Machine-learning estimates, not calculations

* Ir (100) on a GaAs (110) substrate: surrogate r2SCAN+rVV10 (remark: this method failed a lab check: work of separation) work of separation 3.61 J m-2
* fcc Co (110) on a ZrSiO4 (100) substrate: surrogate r2SCAN+rVV10 (remark: this method failed a lab check: work of separation) work of separation 1 J m-2
* Bi2Ir2O7 (100) on a cubic LaAlO3 (100) substrate: surrogate r2SCAN+rVV10 (remark: this method failed a lab check: work of separation) work of separation 1.42 J m-2
* NbSi2 (11−21) (C40 structure) covered by Na (110): surrogate r2SCAN+rVV10 (remark: this method has passed no lab check, and failed one on pairs that react) work of separation 1.31 J m-2
* CoSn2 (110) on a NaN3 (11-20) substrate: surrogate r2SCAN+rVV10 (remark: this method failed a lab check: work of separation) work of separation 0.38 J m-2
* Pm-3m LuPd(110) on P43212 ZnP2(001): surrogate r2SCAN+rVV10 (remark: this method failed a lab check: work of separation) work of separation 1.78 J m-2
* LaS (100) on a WN (0001) substrate: surrogate r2SCAN+rVV10 work of separation 3.99 J m-2
* Ba2OTe (001) on a SiO2 (001) [I-42d] substrate: surrogate r2SCAN+rVV10 work of separation 1.67 J m-2
* K2PtS2 (011) on a Rb2PtS2 (011) substrate: surrogate r2SCAN+rVV10 work of separation 0.77 J m-2
* Ru2Si (001) on a CaCO3 (10-14) substrate: surrogate r2SCAN+rVV10 (remark: this method failed a lab check: work of separation) work of separation 0.85 J m-2
* Imm2 Cu2GeTe3(101) on R-3m Ca2AsI(0001): surrogate r2SCAN+rVV10 (remark: this method failed a lab check: work of separation) work of separation 0.26 J m-2
* NdMg2 (110) on a MoC (10-10) substrate: surrogate r2SCAN+rVV10 work of separation 3.41 J m-2
* Pm-3m LaPd3(100) on Fm-3m La(100): surrogate r2SCAN+rVV10 work of separation 3.45 J m-2
* I41/a SrWO4(112) on I-42d SiO2(100): surrogate r2SCAN+rVV10 work of separation 1.77 J m-2
* P42/nmc ZrO2(100) on P42/mmc PtS(101): surrogate r2SCAN+rVV10 work of separation 0.76 J m-2
* Te (10-10) on a Ba3V2O8 (01-15) substrate: surrogate r2SCAN+rVV10 work of separation 0.32 J m-2